ML estimates for possibly hypothetical materials (not simulated directly).

1L HfS2 in contact with As(01-12) by ML-r2SCAN+rVV10 => work of adhesion W_adh for rigid separation 0.34 J/m²